Properties predicted by machine learning for possibly hypothetical materials (not first-principles results):

Calculations on amorphous arsenic-tellurium-selenium (27 at.% As, 37 at.% Te and 36 at.% Se) with an ML model of a learned potential yield a density of 4.91 g/cm³. With an ML model of a learned potential, we obtain for a-Ge$_{24.6}$Mg$_{18.5}$O$_{35.3}$N$_{21.6}$ a density of 3.63 g/cm³. Calculations on a-Sr$_{22}$Ge$_{14.6}$Ti$_{4.1}$O$_{59.3}$ with an ML model of a learned potential yield a density of 4.22 g/cm³. Calculations on a-Si$_{26.7}$Al$_{4.5}$La$_{3.5}$O$_{65.3}$ with an ML model of a learned potential yield a density of 2.66 g/cm³. Calculations on amorphous germanium-arsenic-selenium (32 at.% Ge, 10 at.% As and 58 at.% Se) with an ML model of a learned potential yield a density of 4.27 g/cm³. With an ML model of a learned potential, we obtain for amorphous silicon-antimony-selenium (6 at.% Si, 19 at.% Sb and 75 at.% Se) a density of 4.56 g/cm³. Calculations on a-Y$_{21.9}$Si$_{17.9}$O$_{43.4}$N$_{16.9}$ with an ML model of a learned potential yield a density of 4.24 g/cm³. Calculations on amorphous germanium-silicon-selenium (24 at.% Ge, 7 at.% Si and 69 at.% Se) with an ML model of a learned potential yield a density of 3.68 g/cm³. Calculations on amorphous Si40Ti33Mg27 oxide with an ML model of a learned potential yield a density of 3.05 g/cm³. Calculations on amorphous bismuth-germanium-arsenic-selenium (17 at.% Bi, 58 at.% Ge, 6 at.% As and 19 at.% Se) with an ML model of a learned potential yield a density of 5.19 g/cm³. Calculations on amorphous thallium-arsenic-antimony-selenium (10 at.% Tl, 28 at.% As, 22 at.% Sb and 40 at.% Se) with an ML model of a learned potential yield a density of 5.11 g/cm³. Calculations on amorphous Si13Ga9Se55S23 with an ML model of a learned potential yield a density of 3.33 g/cm³. With an ML model of a learned potential, we obtain for amorphous arsenic-antimony-selenium (44 at.% As, 27 at.% Sb and 29 at.% Se) a density of 5.07 g/cm³. Calculations on amorphous Si53Sc29Y18 oxynitride with 40% N with an ML model of a learned potential yield a density of 3.57 g/cm³. Calculations on amorphous gallium-silicon-tellurium-selenium (25 at.% Ga, 20 at.% Si, 23 at.% Te and 32 at.% Se) with an ML model of a learned potential yield a density of 4.24 g/cm³. With an ML model of a learned potential, we obtain for amorphous Si95Y5 oxide a density of 2.30 g/cm³. With an ML model of a learned potential, we obtain for amorphous As55Al45 oxide a density of 3.27 g/cm³. Calculations on a-Si$_{27.4}$Sc$_{8.7}$O$_{56.3}$N$_{7.7}$ with an ML model of a learned potential yield a density of 2.62 g/cm³. Calculations on amorphous germanium-arsenic-sulfur (17 at.% Ge, 16 at.% As and 67 at.% S) with an ML model of a learned potential yield a density of 2.57 g/cm³. With an ML model of a learned potential, we obtain for a-Si$_{23.2}$Ta$_{10.4}$O$_{54.5}$N$_{12}$ a density of 3.98 g/cm³. Calculations on amorphous arsenic-antimony-tellurium-selenium (5 at.% As, 3 at.% Sb, 83 at.% Te and 9 at.% Se) with an ML model of a learned potential yield a density of 5.71 g/cm³. Calculations on amorphous As66Al34 oxide with an ML model of a learned potential yield a density of 3.26 g/cm³. Calculations on amorphous Si80Al13Sc7 oxynitride with 30% N with an ML model of a learned potential yield a density of 2.66 g/cm³. With an ML model of a learned potential, we obtain for a-Si$_{18.3}$Al$_{16.8}$Sr$_{1.5}$O$_{63.4}$ a density of 2.54 g/cm³.